Surrogate-model predictions (not first-principles results).

With ML-r2SCAN with HSE06 band edges, we obtain for W at the Ta position in monoclinic YTaO4 (yttrium tantalate) (C2/c) (remark: further charges may be stable) a transition level above valence band (+1/0) of 3.9 eV. Calculations on the hexagonal TiGaBa2(0001) surface (P6_3/mmc) with ML-r2SCAN+rVV10 yield a work function of 2.7 eV. Calculations on As vacancy in NaLiBe2As2 (P4/nmm) with ML-DD-RSH-CAM (remark: further charges may be stable) yield a transition level above valence band (+1/0) of 1.6 eV. Calculations on the tetragonal InTlPtRhBa(112) surface (P4/nmm) with ML-RPBE yield an adsorption energy of H by RPBE of -0.5 eV. With ML-HSEsol, we obtain for cubic Pb4Re3Te3 (Im-3m) an electronic permittivity of 21. Calculations on Ta(110) on NaF(001) (rock salt structure) with ML-r2SCAN+rVV10 (remark: this method failed a lab check) yield a work of separation of 0.4 J/m². With ML-r2SCAN, we obtain for a dilute Ag dopant in hexagonal Zr (zirconium) (P6_3/mmc) a heat of solution from its element of 0.3 eV. Calculations on the (221) surface of Bi10S3 (Pm-3m) with ML-r2SCAN+rVV10 yield a work function of 4.1 eV. With ML-DD-RSH-CAM, we obtain for Bi on Te's site in Ba2OTe (P4/nmm) (remark: further charges may be stable) a transition level above valence band (+1/0) of 1.0 eV. With ML-HSE06, we obtain for a vacant H site in monoclinic LiH2PO2 (lithium hypophosphite) (C2/m) (remark: further charges may be stable) a transition level above valence band (0/-1) of 4.4 eV. With an ML model of a dielectric-dependent hybrid+SOC, we obtain for β-AlGa0.75In0.25O3/β-Al0.75In0.5Ga0.75O3, coherently strained to (010)-oriented β-Al0.75Ga1.25O3 (remark: this method failed a lab check) an electron barrier from the first layer into the second of -0.7 eV. With ML-HSE06, we obtain for orthorhombic NaAlF4 (sodium tetrafluoroaluminate) (Cmcm) an estimated band gap of 9.4 eV.